Machine-learning estimates for materials that may not exist.

Task: estimate the ML-r2SCAN result for a single Ca ↔ Al site swap in Al2Ca5P6 [Pbam, No. 55] (charge: 0).
Answer: formation energy of a pair of neighbouring anti-site defects 2.48 eV

Task: estimate the ML-r2SCAN result for Ni and Ru on each other's sites in HfNiRuIr [Pmmm] (charge: 0).
Answer: formation energy of a pair of neighbouring anti-site defects -0.15 eV

Task: estimate the ML-r2SCAN result for a single O ↔ W site swap in Al2Au3GaO18W3 [P1, No. 1] (charge: 0).
Answer: formation energy of a pair of neighbouring anti-site defects 8.53 eV

Task: estimate the ML-r2SCAN result for In and V on each other's sites in In3VO7 [C2221] (charge: 0).
Answer: formation energy of a pair of neighbouring anti-site defects 0.82 eV

Q: What does ML-r2SCAN give for Ag and In on each other's sites in Sc8InAg2 [C2/m] (charge: 0)?
A: The formation energy of a pair of neighbouring anti-site defects is 0.08 eV.

Q: What does ML-r2SCAN give for a single B ↔ Ru site swap in B3Ru4 [C2/c, No. 15] (charge: 0)?
A: The formation energy of a pair of neighbouring anti-site defects is 4.73 eV.

Task: estimate the ML-r2SCAN+U result for a single Zr ↔ O site swap in Ca2O6RhZr [P21/c, No. 14] (charge: 0).
Answer: formation energy of a pair of neighbouring anti-site defects 8.60 eV

Q: What does ML-r2SCAN+U give for U and Cr on each other's sites in LaCrUO6 [P-31c] (charge: 0)?
A: The formation energy of a pair of neighbouring anti-site defects is 1.57 eV.